Estimates, from a fitted model

# ML-estimated highest optical mode frequency [THz]; ML-estimated modulus of compression [GPa]; ML-estimated thermal conductivity k [W/(m K)]
Na2NiH6Pb4N4O3 | 73 29 1.6
Sr2As | 5.2 39 1.5
Ba0.96Sr0.04LiZr2F11 | 19 40 1.3
Na2NiSeO5 | 26 65 2.8
K2SnI6 | 5.3 11 0.48
K2RuF6 | 18 28 1.6
S0.75Te0.25 | 12 14 1.6
Ni2ZnSnTe4 | 6.4 46 2.8
KAg3Ir2O6 | 20 110 2.1
K2SI6 | 8.0 14 0.61
CaO2 (I4/mmm) | 27 100 5.2
K2Ni(WO4)2 | 29 55 2.0
RbSeCO | 55 16 1.1
Ba0.4Sr1.6MnO6H6 | 110 44 1.6
Ba3EuRhO6 | 17 110 1.7
Rb3SbO8 | 25 32 1.1
Ag3NdS3 | 8.6 60 0.52
TiFeBi0.67Nd0.33PbO6 | 22 110 1.6
Na4CrN2O10 | 42 30 1.5
K2Si6O13 (C2/m) | 36 90 3.3
Zr(CrO4)2 | 30 53 3.9
CuS(CN)2 | 70 16 2.3
Cu2ZnWO6 | 26 100 2.3
RbCo2O4 (Fd-3m) | 23 77 3.8